Calculated results with some random noise added

Task: estimate the approximate DFT-r2SCAN result for vacancy-assisted diffusion of substitutional N on O sites in rutile titanium(IV) oxide (No. 136) (charge state +1) (remark: The test that the top is a first-order saddle didn't settle).
Answer: migration energy (Em) for three-dimensional transport 1.66 eV

Task: estimate the approximate DFT-HSE06 result for the Mn(Ga)-F(i) complex in gallium mononitride (remark: Mn_Ga–F_i can rearrange into a lower defect; F_i can rearrange into a lower defect).
Answer: binding energy Eb (energy cost of separating the pair) for Mn(Ga)[+] + F(i)[-] → (Mn(Ga)–F(i))[0] 1.38 eV

Q: What does approximate DFT-HSE06 give for the Sr(Hf)-Sr(Hf) complex in polar orthorhombic hafnium dioxide (No. 29)?
A: The binding energy Eb (energy cost of separating the pair) for Sr(Hf)[2-] + Sr(Hf)[0] → (Sr(Hf)–Sr(Hf))[2-] is 0.56 eV.

Q: What does approximate DFT-HSE06 give for the N(As)-Si(As) complex in gallium monoarsenide?
A: The binding energy Eb (energy cost of separating the pair) for neutral defects is -0.02 eV.

Task: estimate the approximate DFT-HSE06 result for the Li(Ga)-S(O) complex in beta-gallia (No. 12) (remark: Li_Ga–S_O(+4) has rearranged away from the named sites; S_O(+4) may not be converged; the host may rearrange around S_O(+4)).
Answer: binding energy Eb (energy cost of separating the pair) for Li(Ga)[0] + S(O)[4+] → (Li(Ga)–S(O))[4+] 5.87 eV

Q: What does approximate DFT-HSE06 give for the Hf(Y)-N(O) complex in cubic yttrium(III) oxide (No. 206)?
A: The ε(3+/+) − Ev is 1.25 eV.

Q: What does approximate DFT-HSE06 give for vacancy-assisted diffusion of substitutional S on N sites in zinc-blende boron nitride (No. 216) (charge state +2)?
A: The migration energy (Em) for three-dimensional transport is 6.86 eV.

Q: What does approximate DFT-HSE06 give for the O(C)-Sn(C) complex in carbon (No. 227)?
A: The binding energy Eb (energy cost of separating the pair) for O(C)[2+] + Sn(C)[0] → (O(C)–Sn(C))[2+] is 2.7 eV.

Task: estimate the approximate DFT-HSE06 result for the C(O)-Cl(O) complex in α-aluminium oxide (remark: C_O–Cl_O(-1) has rearranged away from the named sites).
Answer: ε(0/-) − Ev 4.09 eV

Q: What does approximate DFT-HSE06 give for N on O's site next to interstitial H in rutile SnO2 (P42/mnm)?
A: The binding energy Eb (energy cost of separating the pair) for N(O)[-] + H(i)[+] → (N(O)–H(i))[0] is 2.14 eV.

Task: estimate the approximate DFT-HSE06 result for the F(S)-W(Mo) complex in 2H-molybdenum(IV) sulfide (No. 194).
Answer: Ec − ε(+/0) 0.88 eV

Task: estimate the approximate DFT-HSE06 result for the Ge(Zr)-Hf(Zr) complex in monoclinic zirconium oxide (No. 14).
Answer: binding energy Eb (energy cost of separating the pair) for Fermi level at the host's own trapped hole's level -0.08 eV

Q: What does approximate DFT-HSE06 give for the F(O)-N(O) complex in α-quartz germanium oxide (remark: F_O–N_O(+1) has rearranged away from the named sites; F_O–N_O(0) has rearranged away from the named sites)?
A: The ε(+/0) − Ev is 1.07 eV.

Task: estimate the approximate DFT-HSE06 result for Cl diffusing interstitially in zircon-type ZrSiO4 (No. 141) (charge state -1) (remark: In r2SCAN a form with the displaced host atom further from the guest, or the host further rearranged, lies up to 0.5 eV below the lowest compact form).
Answer: E_mig along [0 0 1] 0.14 eV

Task: estimate the approximate DFT-r2SCAN result for Au diffusing interstitially in gallium(III) antimonide (charge state +1).
Answer: migration energy (Em) for three-dimensional transport 0.68 eV

Task: estimate the approximate DFT-HSE06 result for Va(N) in beta-trisilicon tetranitride (No. 176).
Answer: ε(-/2-) − Ev 5.09 eV